ML-r2SCAN+rVV10 gives amorphous Se67As22Sb11 (remark: a learned potential made the glass) a density of 4.63 g/cm^3. ML-r2SCAN+rVV10 with HSE06 band edges gives NiAl(110) on Al2O3(01−12) (corundum structure) an n-SBH of 3.91 eV. ML-r²SCAN predicts that amorphous Al2O3-La2O3-Y2O3-HfO2 (molar ratio 54.6:21.3:9.3:14.8) (remark: a learned potential made the glass) has a static dielectric constant ε0 of 14.3. ML-r2SCAN+rVV10 gives LaAgSnSe3 in P21/m an effective mass of electrons of 0.60 m_e. an ML model of a learned potential gives amorphous SiO2-La2O3-Y2O3 (molar ratio 61.1:27.8:11.1) a density of 4.61 g/cm^3. ML-r²SCAN gives a (100) slab of GdPd2Mn in Pnma a work function of 3.15 eV. ML-r²SCAN predicts that PmO_x-inserted amorphous SiO2/HfO2 (remark: a learned potential made the glass; this method failed a lab check; the HfO2 is largely crystalline) has a threshold voltage shift ΔVth of -0.546 V. an ML model of a learned potential predicts that amorphous Si0.82Ta0.18O1.3N0.53 has a density of 3.54 g/cm^3.